# Properties predicted by machine learning for materials that may not exist (not simulated directly)

[an ML model of a dielectric-dependent hybrid + spin-orbit coupling] BaSnO₃/Ba₀.₅Pb₀.₅TiO₃ heterojunction on AgTaO₃(001) (remark: this method failed a lab check): conduction band offset (second layer relative to the first layer) = 0.4 eV